Machine-learning estimates, not calculations

formula  functional  remark  result
orthorhombic NiGe(011) grown on tetragonal NbAs(001)  ML-r2SCAN+rVV10  -  ideal work of separation (W$_{sep}$) 3.66 J/m²
Ba(110)/CaF$_{2}$(110)  ML-r2SCAN+rVV10  this method failed a lab check: a work of adhesion's change between two substrates  separation work 0.44 J/m²
cubic NiMnSb(111) grown on hexagonal Zn(0001)  ML-r2SCAN+rVV10  -  ideal work of separation (W$_{sep}$) 2.38 J/m²
F-43m GaSb(110)/R-3m RbLaS2(0001)  ML-r2SCAN+rVV10  -  ideal work of separation (W$_{sep}$) 0.19 J/m²
t-HfO$_{2}$(001) grown on rhombohedral Ga$_{3}$PO$_{7}$(11-20)  ML-r2SCAN+rVV10  -  ideal work of separation (W$_{sep}$) 1.81 J/m²
Pb(001)/Ta-terminated Ta$_{2}$N(0001)  ML-r2SCAN+rVV10  this method has passed no lab check, and failed one on pairs that react  separation work 2.56 J/m²
MgCu2-type NdPt$_{2}$(110) grown on H-phase Ti$_{2}$AlN(0001)  ML-r2SCAN+rVV10  -  ideal work of separation (W$_{sep}$) 4.26 J/m²
cubic Laves phase MgCu$_{2}$(111) grown on cubic PbS(111)  ML-r2SCAN+rVV10  this method failed a lab check: work of separation  ideal work of separation (W$_{sep}$) 1.61 J/m²
tetragonal ZrAl$_{3}$(001) grown on cubic TaC(100)  ML-r2SCAN+rVV10  -  ideal work of separation (W$_{sep}$) 2.07 J/m²
Fm-3m K2Pt(110) on P21/m HfSe3(001)  ML-r2SCAN+rVV10  -  ideal work of separation (W$_{sep}$) 0.83 J/m²
Cu3Au-type VIr$_{3}$(100) grown on zinc-blende BN(110)  ML-r2SCAN+rVV10  this method failed a lab check: work of separation  ideal work of separation (W$_{sep}$) 3.17 J/m²
tetragonal TiAl(001) grown on rhombohedral CuGaO$_{2}$(01-12)  ML-r2SCAN+rVV10  this method failed a lab check: work of separation  ideal work of separation (W$_{sep}$) 3.07 J/m²
P6/mmm YCo5(11-21) on I4/m Nb4N5(100)  ML-r2SCAN+rVV10  -  ideal work of separation (W$_{sep}$) 2.72 J/m²
tetragonal Ni$_{2}$B(211) grown on rhombohedral RbDyO$_{2}$(10-11)  ML-r2SCAN+rVV10  this method failed a lab check: work of separation  ideal work of separation (W$_{sep}$) 0.75 J/m²
antifluorite Rh$_{2}$P(110) grown on cubic Cu$_{3}$VS$_{4}$(110)  ML-r2SCAN+rVV10  this method failed a lab check: work of separation  ideal work of separation (W$_{sep}$) 1.42 J/m²
tetragonal Ti$_{5}$Te$_{4}$(110) grown on orthorhombic MgSiN$_{2}$(010)  ML-r2SCAN+rVV10  this method failed a lab check: work of separation  ideal work of separation (W$_{sep}$) 1.06 J/m²
cubic PtAl(110) grown on cubic PbS(110)  ML-r2SCAN+rVV10  this method failed a lab check: work of separation  ideal work of separation (W$_{sep}$) 1.35 J/m²
I4/mcm TiSb2(112) on Pm-3m TiIr3(110)  ML-r2SCAN+rVV10  -  ideal work of separation (W$_{sep}$) 3.71 J/m²
Pm-3m HfIr3(111) on P3121 IrGe4(0001)  ML-r2SCAN+rVV10  -  ideal work of separation (W$_{sep}$) 3.61 J/m²
face-centered cubic Pt(111) grown on trigonal MgO$_{2}$H$_{2}$(0001)  ML-r2SCAN+rVV10  this method failed a lab check: work of separation  ideal work of separation (W$_{sep}$) 0.53 J/m²
TiSi$_{2}$(111) [Fddd] grown on B2 NdHg(100)  ML-r2SCAN+rVV10  -  ideal work of separation (W$_{sep}$) 2.74 J/m²
cubic TaN(100) grown on tetragonal Ba$_{2}$ZnN$_{2}$(001)  ML-r2SCAN+rVV10  this method failed a lab check: work of separation  ideal work of separation (W$_{sep}$) 0.93 J/m²
cubic LuPd(110) grown on D03 LaMg$_{3}$(110)  ML-r2SCAN+rVV10  -  ideal work of separation (W$_{sep}$) 1.91 J/m²
P63/mmc Mg(10-10) on Fm-3m LaN(100)  ML-r2SCAN+rVV10  this method failed a lab check: work of separation  ideal work of separation (W$_{sep}$) 0.86 J/m²